| compound | symmetry | method | estimated smallest direct band-gap energy E_g,dir [eV] |
|---|---|---|---|
| C15H16BrIO4 | No. 4 | ML-r²SCAN+rVV10 | 3.55 |
| InAsO4 | Pbcn | ML-r²SCAN+rVV10 | 2.17 |
| Mn2InSbO6 | No. 2 | ML-hybrid DFT (HSE06) | 2.21 |
| Cd2CaS3 | No. 44 | ML-GW (G0W0@r²SCAN) | 3.33 |
| CaCd2F6 | No. 60 | ML-hybrid DFT (HSE06) | 6.01 |
| HfSi2O6 | No. 136 | ML-DFT (r2SCAN) | 4.47 |
| Rb2SrBeH6 | No. 4 | ML-DFT (r2SCAN) | 3.98 |
| SnTeO4 | No. 33 | ML-hybrid DFT (HSE06) | 3.71 |
| AlGeSe3 | P-31m | ML-r²SCAN+rVV10 | 2.03 |
| Bi2MgMnS4Br2 | No. 2 | ML-hybrid DFT (HSE06) | 2.62 |
| RbCs(BF4)2 | R-3m | ML-DFT (r2SCAN) | 8.28 |
| V12Si2GeS24 | No. 10 | ML-hybrid DFT (HSE06) | 1.09 |
| RbS2IO8 | No. 12 | ML-DFT (r2SCAN) | 3.09 |
| CsAlSn2F8 | No. 2 | ML-hybrid DFT (HSE06) | 5.07 |
| MnHg8Te3Pd3O9 | No. 2 | ML-hybrid DFT (HSE06) | 1.38 |
| Sr2FeCrO5 | P63/mmc | ML-DFT (r2SCAN) | 1.15 |